Calculated results with some random noise added

[approximate HSE06] bulk hexagonal BN, Al on interstitial sites with charge +1: migration barrier (within the (0 0 1) plane) = 0.27 eV
[approximate HSE06] zinc-blende BAs, Cr atom at an interstitial site in the +1 charge state, unpaired electrons: 5: migration barrier (in all three dimensions) = 1.47 eV
[approximate r2SCAN] Y2O3, +1 state of N_O–V_O pair, bixbyite: activation energy for migration (in all three dimensions) = 1.55 eV
[approximate HSE06] ZnSe [F-43m], Mo_i(+3), zinc-blende, unpaired electrons: 3: migration barrier (in all three dimensions) = 1.73 eV
[approximate r2SCAN] CaF2 [Fm-3m], gallium hopping via vacancies, fluorite-type, on Ca's site, paired with a vacancy of Ca, charge -1: activation energy for migration (in all three dimensions) = 1.6 eV
[approximate HSE06] rutile GeO2, C on the O site paired with a O vacancy with charge 0, unpaired electrons: 2 (remark: In HSE06 the form with 0 unpaired electrons is 0.08 eV lower, and its own barrier is 2.84 eV): migration enthalpy (in all three dimensions) = 3.24 eV
[approximate r2SCAN] ZnS [F-43m], N migration by the vacancy mechanism, zinc-blende, on S's site, paired with a vacancy of S, charge -1 (remark: The lowest form's or the saddle's largest moves, in the smaller cell and then in HSE06, add up to over 0.8 Å, so HSE06's value is less sure): long-range migration barrier (in all three dimensions) = 3.22 eV
[approximate r2SCAN] Rh [Fm-3m], interstitial F diffusion, fcc: migration barrier (in all three dimensions) = 0.78 eV
[approximate r2SCAN] rhombohedral YOF, interstitial He atoms carrying total charge 0: migration barrier (within the (0 0 1) plane) = 1.8 eV
[approximate r2SCAN] GaAs [F-43m], tantalum migration by the interstitial mechanism, zinc-blende, charge +2, unpaired electrons: 3 (remark: If the spin changes on the way, to 1 unpaired electrons, the barrier in r2SCAN could be as low as 1.73 eV): hopping barrier for long-range diffusion (in all three dimensions) = 2 eV
[approximate r2SCAN] SnO [P4/nmm], Co migration by the interstitial mechanism, tetragonal, charge +1, unpaired electrons: 2: migration barrier (within the (0 0 1) plane) = 1.01 eV
[approximate r2SCAN] Ru [P63/mmc], Zr migration by the vacancy mechanism, hcp, on Ru's site, paired with a vacancy of Ru: migration barrier (in all three dimensions) = 2.98 eV
[approximate r2SCAN] SiC, 0 state of the Ta interstitial, 4H, unpaired electrons: 1: migration enthalpy (within the (0 0 1) plane) = 2.43 eV
[approximate HSE06] zinc-blende CdTe, Al interstitial carrying total charge +1: kinetic barrier to long-range diffusion (in all three dimensions) = 0.96 eV
[approximate HSE06] SnO2 [P42/mnm], Ca interstitial in the +2 charge state, rutile: hopping barrier for long-range diffusion (along [0 0 1]) = 0.44 eV
[approximate HSE06] HfO2, interstitial S in the -2 charge state, monoclinic (remark: r2SCAN's barrier changed by +0.62 eV from the smaller supercell to the larger, so it may not be converged in the cell's size; The r2SCAN search in 240 sites also met a path whose top is at only about 1.2 eV): kinetic barrier to long-range diffusion (within the (1 0 0) plane) = 2.27 eV
[approximate r2SCAN] β-Si3N4, B atom at an interstitial site in charge state +1: kinetic barrier to long-range diffusion (along [0 0 1]) = 1.02 eV
[approximate r2SCAN] Al2O3 [R-3c], Y migration by the vacancy mechanism, corundum, on Al's site, paired with a vacancy of Al, charge -3: hopping barrier for long-range diffusion (in all three dimensions) = 2.55 eV
[approximate HSE06] LaAlO3 [R-3c], N hopping via vacancies, rhombohedral, on O's site, paired with a vacancy of O, charge +1: energy barrier for diffusion (excluding formation) (in all three dimensions) = 0.89 eV
[approximate r2SCAN] Cu [Fm-3m], vacancy-assisted Mn on Cu sites (with V_Cu), fcc: migration barrier (in all three dimensions) = 0.98 eV
[approximate r2SCAN] silicon, C in interstitial configuration carrying total charge 0: hopping barrier for long-range diffusion (in all three dimensions) = 0.77 eV
[approximate HSE06] BeO, +3 state of Sb_i, wurtzite (remark: In r2SCAN a form with the displaced host atom further from the guest, or the host further rearranged, lies up to 0.1 eV below the lowest compact form): migration barrier (in all three dimensions) = 2.44 eV
[approximate HSE06] zinc-blende GaSb, +1 state of Na_i: kinetic barrier to long-range diffusion (in all three dimensions) = 0.97 eV
[approximate r2SCAN] cuprite Cu2O, 0 state of Ge on interstitial sites (remark: The lowest form's or the saddle's largest moves, in the smaller cell and then in HSE06, add up to over 0.8 Å, so HSE06's value is less sure): hopping barrier for long-range diffusion (in all three dimensions) = 1.09 eV